Approximate values: calculated results with some random noise added.

In approximate DFT-HSE06, the metastable (0/−) charge transition level above the VBM associated with a Mg–F defect pair (Mg_Ti–F_O) in anatase titanium(IV) oxide (I41/amd) is about 0.8 eV.
Note on a vacancy of As next to a vacancy of Ga in zinc-blende GaAs (F-43m): metastable (−/2−) charge transition level below the CBM with approximate DFT-HSE06 is about 1.27 eV.
Note on La on Hf's site next to Sc on Hf's site in HfZrO4 (Pc, an ordered alloy) (remark: the host may rearrange around La_Hf–Sc_Hf(0)): complex binding energy (> 0 is attractive) for (La_Hf–Sc_Hf)^× from La_Hf^× + Sc_Hf^× with approximate DFT-r2SCAN is about 0.9 eV.
If approximate DFT-HSE06 is used for the Cl–vacancy pair moving on the O sublattice in garnet Y3Al5O12 (+1 charge state) (remark: At the highest saddle the closed shell isn't the lowest electronic state), the resulting peak energy of the highest guest-atom jump is 3.6 eV.
The approximate DFT-r2SCAN energy barrier for migration within the (0 0 1) plane for the O–vacancy pair moving on the Si sublattice in 4H-carborundum (neutral, unpaired electrons: 2) (remark: In r2SCAN the search met a form with two or more host atoms on other elements' sites, 5.6 eV under the path's top; The r2SCAN search in 96 sites also met a path whose top is at only about 6.6 eV; If the spin changes on the way, to 0 unpaired electrons, the barrier in r2SCAN could be as low as 5.44 eV; If the spin changes on the way, to 0 unpaired electrons, the barrier in HSE06 could be as low as 5.82 eV, or lower if opposite spins part; In r2SCAN, in the smaller cell, this record's own spin lies at only 6.23 eV at the highest saddle of the path with 0 unpaired electrons) is 7.36 eV.
Within approximate DFT-r2SCAN, the change in band lineup (In0.5Al0.5As minus In0.5Ga0.5As) for In0.5Al0.5As on In0.5Ga0.5As(001) with Cl incorporated interstitially at the interface (1.44 × 10¹⁴ atoms per square centimeter) comes to -0.07 eV.
The approximate DFT-r2SCAN interfacial segregation energy relative to bulk In0.5Ga0.5As for a substitutional Se impurity (As or P site) at the In0.5Ga0.5As/InP(001) interface (0.72 × 10¹⁴ atoms per square centimeter) is -0.01 eV.
If you need the (0/−) charge transition level above the VBM for Mg on Al's site next to a vacancy of O in alpha-Al2O3 (R-3c), approximate DFT-r2SCAN gives about 3.71 eV.
